Crystal	Method	Unrelaxed work of separation [J/m²]
monolayer GeS on Pd(110)	ML-r2SCAN+rVV10	3.46